Surrogate-model predictions for real and hypothetical materials (not first-principles results).

According to ML-r2SCAN with HSE06 band edges, Zn on Ag's site in AgZn2AlSe4 [I-42m] (in the growth that favours it most) (remark: further charges may be stable) has a defect formation energy E^f for a mid-gap Fermi level of 0.26 eV.
At the ML-r2SCAN+rVV10 level, 1L SnS2 supported on Sc (0001) shows an energy per unit area to separate the interface into unrelaxed slabs of 8.99 J/m2.
At the ML-DFT-r2SCAN level, orthorhombic Cu10Cd2Sb4S13 [Cmc2_1] shows a hole mass of 1.71 mₑ.
According to ML-r2SCAN+rVV10 with HSE06 band edges, an α-Mg3Sb2 (01-11)/TiO2 (110) [P4_2/mnm] heterostructure, coincidence cell 2 has an E_v(Mg3Sb2) - E_v(TiO2) of 3.25 eV.
According to ML-r2SCAN with HSE06's shift, amorphous Si55Cu30Ca15 oxide (remark: a learned potential made the glass; this method failed a lab check) has a predicted Tauc band gap of 4.53 eV.
At the ML-r2SCAN+rVV10 level, triclinic SrCdGa2SnTe2Se4 [P-1] shows a hole mass of 0.81 mₑ.
According to ML-DFT-r2SCAN, monoclinic HgGeSe2 [P2_1/c] has a ΔH_f of -0.23 eV per atom.
At the ML-r2SCAN+rVV10 with HSE06 band edges level, P-3m1 Ta2C(0001) on Fd-3m Ge(111), fit 4 (remark: this method failed a lab check) shows an n-SBH of 0.62 eV.
According to an ML model of a dielectric-dependent hybrid+SOC, BaSnO3/NaNbO3 on LaAl0.25Sc0.75O3(001) (remark: this method failed a lab check) has an E_c(NaNbO3) - E_c(BaSnO3) of 0.10 eV.
According to ML-r2SCAN+rVV10, monoclinic La2InBiSe4 [Cm] has a m_e* of 0.32 mₑ.
According to an ML model of a learned potential, amorphous Si24Ga14Te62 has a volumetric mass density of 4.47 g/cm³.
According to ML-r2SCAN with HSE06 band edges, Ir on Ga's site in AgCd2GaS4 [Pmn21] (remark: further charges may be stable) has a transition level ε(+/0) measured from the VBM of 0.98 eV.